None of the values below was calculated or measured; each is a machine-learned estimate of what the named method would yield. Some random noise has been added.

Estimated HSE06 puts the pairing energy for neutral pair from neutral constituents (energy released on pairing) for a nearest-neighbor Au(Si)–Cl(C) pair in 3C-SiC at 4.1 eV.
Estimated HSE06 association energy (energy released on pairing) for neutral pair from neutral constituents for the (Ni(i) + V(Ga)) complex in gallium antimonide-I: 2.32 eV.
Estimated r²SCAN+rVV10 puts the relaxed interfacial work of separation for RuAl(110) in contact with rhenium diboride-type ReB₂(112̄0) across an interface containing Cl at a dose of 6.7e14 cm^-2 (remark: this method has passed no lab check, and failed one on pairs that react) at about 1.0 J m⁻².
Turning to a vacancy of Al next to Mn on Al's site in rhombohedral LaAlO3 (R-3c), the estimated HSE06 binding energy (positive if they attract) (between neutral defects) amounts to about 1.0 eV.
Checked the estimated HSE06 association energy (positive if bound) for neutral pair from neutral constituents for Ni_i-C_S in 2H-molybdenum(IV) sulfide (P6_3/mmc) and got 1.49 eV.
For the C_i defect at the Rh₂Si (Co2Si type)/Si(111) interface (remark: an idealized interface), estimated r2SCAN gives the segregation energy (best interface site versus semiconductor bulk, negative values favour pile-up) as -1.86 eV.
